Machine-learning estimates (not first-principles results)

Fm-3m CaSe(100) on P-3m1 Sb2Te(0001) | ML-r2SCAN+rVV10 (remark: this method failed a lab check) | ideal work of separation (W_sep) 0.36 J/m2
antimonene monolayer contacted by Mo(110) | ML-r2SCAN+rVV10 | work of separation without relaxation 1.81 J/m2
Sb26Se59Ta15 glass | ML-r2SCAN+rVV10 (remark: a learned potential made the glass) | E-modulus 25.2 GPa
Tl(0001) bonded to MoB(112) | ML-r2SCAN+rVV10 (remark: this method failed a lab check) | separation work 1.59 J/m2
Tl2CuMnCl6 (I4/mmm) | ML-r2SCANh | predicted electronic band gap 0.84 eV
amorphous Ge20As26Se24Te30 | ML-r2SCAN with HSE06's shift (remark: a learned potential made the glass; this method failed a lab check) | predicted E_Tauc 0.90 eV
VIr3(111)/ErNiSb(100) interface | ML-r2SCAN+rVV10 (remark: this method failed a lab check) | ideal work of separation (W_sep) 3.25 J/m2
Zn4RhPt3 (No. 12) | ML-r²SCAN | ωp 6.04 eV